# Learned estimates of DFT results for known or invented materials (not simulated directly)

When Hf2RbS12Sb3 (R-3c) is calculated with ML-DFT-r2SCAN, the optical dielectric constant calculated with r2SCAN is 5.9.